These calculated values have been blurred a little, so none is exact.

The predicted E_seg (relative to bulk GaN) for a substitutional Sn impurity (Al or Ga site) at the AlN/GaN(0001) interface (0.71×10¹⁴ per cm²), using approximate r2SCAN meta-GGA, is about 0.2 eV.
Approximate r2SCAN meta-GGA | B-doped W at 600 K | ΔG_seg at grain boundaries | about -3.90 eV
This section concerns F on O's site next to Sc on Hf's site in HfZrO4 (Pc, an ordered alloy), whose binding energy E_b for (F_O–Sc_Hf) (q = 0) formed from F_O (q = +1) + Sc_Hf (q = -1) (energy cost of separating the pair) in approximate HSE06 hybrid DFT is 0.32 eV.
Density functional theory with approximate r²SCAN+rVV10 with HSE06 band edges puts the VBO (InSe − BiOCl) for BiOCl on InSe (remark: this method failed a lab check: barrier for holes) at 1.41 eV.
The table lists the approximate HSE06 hybrid DFT (+/−) charge transition level above the VBM for P on Te's site next to a vacancy of Te in zinc-blende CdTe (F-43m) (remark: the host may rearrange around P_Te–v_Te(-1)) as about 1.60 eV.
In approximate r2SCAN meta-GGA, the E_seg (relative to bulk In0.5Al0.5P) associated with B substituting for Al, Ga or In at the In0.5Al0.5P/In0.5Ga0.5P(001) interface (1.55×10¹⁴ per cm²) is -0.1 eV.
If approximate HSE06 hybrid DFT is used for the Li–H complex (Li_Ga–H_i) in monoclinic Ga2O3, the resulting binding energy E_b for neutral pair from neutral constituents (energy cost of separating the pair) is about 4.17 eV.
According to approximate HSE06 hybrid DFT, the binding energy E_b for E_F at midgap (energy cost of separating the pair) for the Y–H complex (Y_Zr–H_i) in monoclinic ZrO2 equals 0.48 eV.
